Formula  Symmetry  Method  Resistivity times mean free path [×10⁻¹⁶ Ω m²]
La6Ir2AgTe3  C2/m  ML-r2SCAN+rVV10  31.7
Fe2ZnPd  P4/mmm  ML-r2SCAN  9.9
DyAuRb  P63mc  ML-r2SCAN  29.3
Ca3NpHf2C6  C2/m  ML-r2SCAN  45.5
Ba2Cu6SnSb  C2/m  ML-r2SCAN  28.2
Ti5PdCo4  P4/mmm  ML-r2SCAN  13.0
NiPt2Au  P4/mmm  ML-r2SCAN  8.4
Ca6PtPd  Amm2  ML-r2SCAN  25.2